# Approximate values from a learned model for known or invented materials

With ML-HSE06, we obtain for Zr_Al in ordered Ga₀.₅Al₀.₅As [R3m] (remark: further charges may be stable) a donor level (+1/0) above E_v of 1.19 eV.
Calculations on F_Se in Cs₃NbSe₄ [Pnma] with ML-HSE06 (remark: further charges may be stable) yield a donor level (+1/0) above E_v of 2.00 eV.
With ML-r2SCAN with HSE06 band edges, we obtain for Mo_Nb in Ba₃ZnNb₂O₉ (barium zinc niobate) [P3̄m1] (remark: further charges may be stable) a donor level (+1/0) above E_v of 3.39 eV.
With ML-r2SCAN with HSE06 band edges, we obtain for La_Ca in Ca₃Cu₂Zn₂As₄ [P3̄m1] (remark: further charges may be stable) a donor level (+1/0) above E_v of 0.51 eV.
Calculations on Snᵢ in Mg₄SnO₅ [I4/mmm] with ML-HSE06 (remark: further charges may be stable) yield a donor level (+1/0) above E_v of 1.10 eV.
With ML-DD-RSH-CAM, we obtain for interstitial Ga in La3Ga3Bi4 [I-43d] (remark: further charges may be stable) a donor level (+1/0) above E_v of 0.46 eV.
With ML-r2SCAN+rVV10 with HSE06 band edges, we obtain for Mn_Sn in Mn₂SnS₄ [Cmmm] (remark: further charges may be stable) a donor level (+1/0) above E_v of 0.34 eV.
Calculations on Hᵢ in TiAs₂O₇ (titanium pyroarsenate) [C2/c] with ML-HSE06 (remark: further charges may be stable) yield a donor level (+1/0) above E_v of 3.83 eV.
With ML-r2SCAN with HSE06 band edges, we obtain for Feᵢ in FeSe₂ (iron diselenide) [Pnnm] (remark: further charges may be stable) a donor level (+1/0) above E_v of 1.07 eV.
With ML-HSE06, we obtain for Hf_Y in Y₂O₃ (yttrium oxide) [Pnma] (remark: further charges may be stable) a donor level (+1/0) above E_v of 4.26 eV.
With ML-HSE06, we obtain for H_O in orthorhombic zirconium tungsten phosphate (remark: further charges may be stable) a donor level (+1/0) above E_v of 3.94 eV.
With ML-DD-RSH-CAM, we obtain for Zn on Sr's site in SrGa2O4 [P21/c] (remark: further charges may be stable) a donor level (+1/0) above E_v of 2.23 eV.
Calculations on P_Si in BeSiN₂ (beryllium silicon nitride) [I4̄2d] with ML-r2SCAN with HSE06 band edges (remark: further charges may be stable) yield a donor level (+1/0) above E_v of 4.75 eV.
Calculations on N on O's site in AlTaO4 [Pbcn] with ML-r2SCAN with HSE06 band edges (remark: further charges may be stable) yield a donor level (+1/0) above E_v of 1.44 eV.
Calculations on Er_Cd in ordered CdTe₀.₇₅Se₀.₂₅ [P4̄3m] with ML-r2SCAN+rVV10 with HSE06 band edges (remark: further charges may be stable; 4f levels left out) yield a donor level (+1/0) above E_v of 1.42 eV.
Calculations on Naᵢ in ordered Cs₀.₈₇₅Na₀.₁₂₅Si [Pa3̄] with ML-HSE06 (remark: further charges may be stable) yield a donor level (+1/0) above E_v of 2.06 eV.
With ML-HSE06, we obtain for Oᵢ in BaSO₄ (barium sulfate) [P4₂/mcm] (remark: further charges may be stable) a donor level (+1/0) above E_v of 1.13 eV.
With ML-HSE06, we obtain for O on F's site in ScRhF6 [R-3] (remark: further charges may be stable) a donor level (+1/0) above E_v of 0.81 eV.
With ML-HSE06, we obtain for F_S in LiRhS₂ [R3̄m] (remark: further charges may be stable) a donor level (+1/0) above E_v of 1.14 eV.
Calculations on Er on Sr's site in SrZr(PO4)2 [P-1] with ML-HSE06 (remark: further charges may be stable; 4f levels left out) yield a donor level (+1/0) above E_v of 5.03 eV.
With ML-r2SCAN+rVV10 with HSE06 band edges, we obtain for Ag_In in AgIn₅Se₄S₄ [P4̄2m] (remark: further charges may be stable) a donor level (+1/0) above E_v of 0.15 eV.
Calculations on Oᵢ in α-tantalum oxyphosphate with ML-HSE06 (remark: further charges may be stable) yield a donor level (+1/0) above E_v of 1.83 eV.
Calculations on Hᵢ in CuHg₂AlSe₄ [I4̄] with ML-r2SCAN+rVV10 with HSE06 band edges (remark: further charges may be stable) yield a donor level (+1/0) above E_v of 0.85 eV.
With ML-r2SCAN with HSE06 band edges, we obtain for Sr_Hg in HgBeS₂ [Pna2₁] (remark: further charges may be stable) a donor level (+1/0) above E_v of 0.19 eV.
With ML-r2SCAN with HSE06 band edges, we obtain for Ta_Tl in Tl₃Ta₃O₁₀ [I4₁/amd] (remark: further charges may be stable) a donor level (+1/0) above E_v of 1.76 eV.
With ML-HSE06, we obtain for a vanadium-for-Zn substitution in Mg₅ZnO₆ [C2/m] (remark: further charges may be stable) a donor level (+1/0) above E_v of 3.49 eV.
With ML-r2SCAN with HSE06 band edges, we obtain for F_Te in BaGeTeO₆ [P312] (remark: further charges may be stable) a donor level (+1/0) above E_v of 1.80 eV.
Calculations on Nb_Zr in ordered Hf₀.₈₇₅Zr₀.₁₂₅O₂ [P1̄] with ML-r2SCAN with HSE06 band edges (remark: further charges may be stable) yield a donor level (+1/0) above E_v of 3.62 eV.
With ML-r2SCAN+rVV10 with HSE06 band edges, we obtain for Fe_Mg in AgMg₂InSe₄ [I4̄2m] (remark: further charges may be stable) a donor level (+1/0) above E_v of 0.74 eV.
Calculations on Pb on Ga's site in Ca6GaN5 [P63/mcm] with ML-HSE06 (remark: further charges may be stable) yield a donor level (+1/0) above E_v of 1.39 eV.
Calculations on Al_Ca in orthorhombic dicalcium germanide with ML-r2SCAN with HSE06 band edges (remark: further charges may be stable) yield a donor level (+1/0) above E_v of 0.63 eV.
Calculations on Hᵢ in Ca₂SnO₄ (calcium orthostannate) [Imma] with ML-r2SCAN with HSE06 band edges (remark: further charges may be stable) yield a donor level (+1/0) above E_v of 3.75 eV.